Estimated by a model fitted to DFT

formula  theory  remark  result
Ti-terminated Ti2GaC(0001) (211 MAX structure) with a Mo(110) overlayer  surrogate r²SCAN+rVV10  this method has passed no lab check, and failed one on pairs that react  interface separation energy 5 J/m^2
P63/mmc Zr(10-10) on Pm-3m MgAg(111)  surrogate r²SCAN+rVV10  -  work of separation per unit area 2.61 J/m^2
CaWO4(112) (scheelite structure) with an Ir(111) overlayer  surrogate r²SCAN+rVV10  this method failed a lab check: a work of adhesion's change between two substrates  interface separation energy 0.81 J/m^2
Pmmn Cu3Al(001) on Pm-3n V3Sn(110)  surrogate r²SCAN+rVV10  -  work of separation per unit area 3.83 J/m^2
BaBr2(101) with a Tc(10-11) overlayer  surrogate r²SCAN+rVV10  this method failed a lab check: work of separation  work of separation per unit area 0.86 J/m^2
trigonal GeO2(10-10) with a LaPt2(111) overlayer  surrogate r²SCAN+rVV10  this method failed a lab check: work of separation  work of separation per unit area 3.98 J/m^2
Fm-3m PtIn2(111) on Immm Nb3B4(001)  surrogate r²SCAN+rVV10  -  work of separation per unit area 2.7 J/m^2
SrSn(001) with a MnPd(101) overlayer  surrogate r²SCAN+rVV10  -  work of separation per unit area 1.85 J/m^2